Estimates for ideal, clean interfaces

Crystal  Theory  Remark  Ideal work of separation (W_sep) [J/m²]
cubic TlBr(110)/hexagonal AlN(0001)B junction  estimated r2SCAN+rVV10  -  1.19
P4/mbm V3B2(201) on Pm-3m MgAg(110)  estimated r2SCAN+rVV10  -  2.83
orthorhombic V3B4(001)/tetragonal ZnGeP2(100) junction  estimated r2SCAN+rVV10  this method failed a lab check: work of separation  2.91
Pm-3m CsPbF3(110) on P-4m2 HgCdTe2(100) [zincblende (110)]  estimated r2SCAN+rVV10  -  0.55
hexagonal CuS(0001)/cubic GaP(111)B junction  estimated r2SCAN+rVV10  this method failed a lab check: work of separation  1.61
Fm-3m RbF(100) on R-3m CaCN2(01-12)  estimated r2SCAN+rVV10  -  0.38
cubic MgAu(111)/hexagonal Mg(0001) junction  estimated r2SCAN+rVV10  -  1.88
Pm-3m HfRu(110) on Im-3m Fe(110)  estimated r2SCAN+rVV10  -  4.38
tetragonal Mn2Au(001)/hexagonal TaSi2(10-10) junction  estimated r2SCAN+rVV10  -  3.53
P4/mmm SrNb4O6(001) on Pm-3m LaSn3(100)  estimated r2SCAN+rVV10  -  1.23
trigonal PtSe2(0001)/cubic Nb3Sn(111) junction  estimated r2SCAN+rVV10  -  2.33
Pnma SrZnO2(100) on P-3m1 AgScSe2(0001)  estimated r2SCAN+rVV10  -  1.03
body-centered tetragonal In(110)/tetragonal TiAl(001) junction  estimated r2SCAN+rVV10  -  2.99
HfO2(001) [Pbca]/cubic CaO(100) junction  estimated r2SCAN+rVV10  -  1.44
cubic TaN(100)/hexagonal Y5Ge3(10-10) junction  estimated r2SCAN+rVV10  -  2.3
cubic Cu3Au(100)/hexagonal Nb2AlC(0001) junction  estimated r2SCAN+rVV10  -  4.62
I4/mmm HfH2(101) on P212121 Rb2S5(001)  estimated r2SCAN+rVV10  this method failed a lab check: work of separation  1.7
P-6m2 MoC(10-11) on Fm-3m Ir2P(110)  estimated r2SCAN+rVV10  -  4.18
monoclinic HfSe3(10-1)/hexagonal SrIn2P2(0001) junction  estimated r2SCAN+rVV10  -  1.3
P4/mmm MnPd(101) on Im-3m Cr(100)  estimated r2SCAN+rVV10  -  3.33
tetragonal MnAl(001)/hexagonal Sc5Si3(10-10) junction  estimated r2SCAN+rVV10  -  3.19
α-V3S(110)/cubic Nb3Sn(111) junction  estimated r2SCAN+rVV10  -  3.56
tetragonal Ti5Te4(110)/fcc Au(100) junction  estimated r2SCAN+rVV10  -  1.48
P63/mmc MoSe2(0001) on Cmc21 Ge2ON2(100)  estimated r2SCAN+rVV10  -  0.44